Values estimated by a neural network for real and hypothetical materials (not first-principles results).

ML-HSE gives trigonal MnSr6N5 (P-31m) an estimated energy band gap of 1.42 eV.
ML-HSE gives cubic Al6Sr3Na2P12 (P213) an estimated energy band gap of 2.09 eV.
ML-GW (G0W0@r2SCAN) gives orthorhombic Sc2Cu2Ca4O9 (Fmmm) an estimated energy band gap of 2.28 eV.
ML-HSE gives tetragonal TaBa2GaO6 (I4/m) an estimated energy band gap of 5.52 eV.
ML-DD-r2SCANH with spin-orbit coupling predicts that orthorhombic Cu2RbF3 (Cmcm) has an estimated energy band gap of 4.50 eV.
ML-HSE predicts that monoclinic Ti2Hf3Ca5O15 (C2/m) has an estimated energy band gap of 4.34 eV.
ML-HSE predicts that triclinic C5H9N9O2S (P-1) has an estimated energy band gap of 3.94 eV.
ML-HSE gives monoclinic AuAg2Cs3Sb2 (C2/m) an estimated energy band gap of 1.71 eV.